According to ML-r2SCAN+rVV10 with HSE06 band edges, the trigonal Sc<sub>2</sub>C(0001)/monoclinic ZnSiO<sub>3</sub>(100) contact (remark: this method failed a lab check) has an n-type SBH of 0.35 eV.
At the ML-r2SCAN+rVV10 with HSE06 band edges level, the CrB-type NiB(010)/cubic CaTe(100) contact, fit 2 (remark: this method failed a lab check) shows an n-type SBH of 1.08 eV.